Neither calculated nor measured, every value below is a machine-learned model's estimate of what the named method would find. Some random noise has been added.

If you need the binding energy E_b for neutral pair from neutral constituents (positive = bound) for niobium at an interstitial site complexed with lithium replacing germanium (Nb_{i}–Li_{Ge}) in zinc-blende Si0.5Ge0.5 (F-43m, ordered alloy phase), ML-predicted hybrid DFT (HSE06) gives 2.3 eV.
Going by ML-predicted hybrid DFT (HSE06), the pair binding energy (energy cost of separating the pair) for neutral pair from neutral constituents for the arsenic-chlorine pair (As_{Ge}–Cl_{i}) in Ge should be 1.0 eV.
ML-predicted hybrid DFT (HSE06) puts the pairing energy (positive means attraction) for neutral defects for the Br_Ge–Hf_Si pair in zinc-blende Si0.5Ge0.5 (#216, atomically ordered alloy) at 2.4 eV.
Question: For chromium at an interstitial site bound to the dopant-decorated vacancy SiV in α-Ge, what is the incremental binding energy (separate cluster and interstitial minus the combined complex, all neutral) in ML-predicted hybrid DFT (HSE06)? Answer: 4.1 eV.
Turning to interstitial chlorine adjacent to interstitial tantalum in germanium, the ML-predicted hybrid DFT (HSE06) binding energy (positive if they attract) (between neutral defects) amounts to 0.19 eV.
What does ML-predicted hybrid DFT (HSE06) give for the binding energy (positive if they attract) (between neutral defects) of the Hf_i–Au_Ge pair in diamond-cubic germanium? 2.2 eV.
